Rough figures, taken from calculations and perturbed at random.

[approximate dielectric-dependent hybrid + SOC] The band offset VBM(Ba0.5Ca0.5SnO3) − VBM(Y0.5Bi0.5ScO3) for the junction between Ca0.5Ba0.5SnO3 and Bi0.5Y0.5ScO3, (001) orientation, at the in-plane lattice constant of GdScO3 is about -1.72 eV.
For the band offset CBM(MgTe) − CBM(Si2CN4) for hexagonal magnesium telluride (10-10) on an orthorhombic Si2CN4(100) substrate, the approximate r²SCAN+rVV10 with HSE06 band edges value is about -0.01 eV.
Turning to a film of RuW on hafnium oxide (remark: a learned potential made the glass; doubtful), the approximate r²SCAN with HSE06 band edges hole barrier height amounts to about 4.0 eV.
The table lists the approximate r²SCAN+rVV10 with HSE06 band edges band offset CBM(SrCl2) − CBM(InGaSb2) for cubic strontium chloride (111) on a tetragonal InGaSb2(100) [zincblende (110)] substrate as 3.18 eV.
Applied to a tantalum–carbon defect pair (Ta_Hf–C_O) in monoclinic hafnium dioxide, approximate DFT (r2SCAN) gives the lowest energy found at a separation of 4.92 Å relative to the nearest-neighbor pair (charge state -1) as about 0.8 eV.
If approximate hybrid DFT (HSE06) is used for a fluorine–platinum defect pair (F_i–Pt_Si) in elemental silicon, the resulting binding energy of the complex (neutral pair from neutral constituents, positive = bound) is 1.7 eV.
What does approximate hybrid DFT (HSE06) give for the binding energy of the complex ((Cl_C–P_Si)^{•••} formed from Cl_C^{••} + P_Si^{•}, positive = bound) of a phosphorus–chlorine defect pair (P_Si–Cl_C) in 4H-carborundum? about -0.24 eV.
Within approximate DFT (r2SCAN), the (0/+) charge transition level above the VBM for Mg on Si's site next to Sc on Si's site in 4H-SiC (P63mc) comes to -0.80 eV.
Modelling nickel diffusing interstitially in aluminium nitride (charge state 0) with approximate hybrid DFT (HSE06), one finds that the migration barrier within the (0 0 1) plane is about 1.2 eV.
Going by approximate r²SCAN+rVV10 with HSE06 band edges, the band offset CBM(GeSe) − CBM(AlInP2) for orthorhombic germanium selenide (001) on a tetragonal AlInP2(001) [zincblende (100)] substrate should be about -0.45 eV.
According to approximate r²SCAN+rVV10, the rigid work of separation for monolayer palladium disulfide in contact with gold(111) equals about 0.79 J/m2.
System: La on Zr's site next to Mg on Hf's site in HfZrO4 (Pc, an ordered alloy); functional: approximate hybrid DFT (HSE06); metastable (3-/2-) charge transition level above the VBM: about 1.00 eV.
